Approximate values from a learned model (not first-principles results)

| formula | functional | remark | result |
|---|---|---|---|
| β-AlGaO3/β-(InxGa1−x)2O3 (x = 0.125) heterostructure on a (−201) β-Al0.75Ga1.25O3 substrate | an ML model of a dielectric-dependent hybrid+SOC | this method failed a lab check | valence band discontinuity ΔE_v (positive if higher in β-AlGaO3) -0.39 eV |
| NaSbO3/YAlxSc1−xO3 (x = 0.5) heterostructure on a (001) SrTiO3 substrate | an ML model of a dielectric-dependent hybrid+SOC | this method failed a lab check | valence band discontinuity ΔE_v (positive if higher in NaSbO3) -0.73 eV |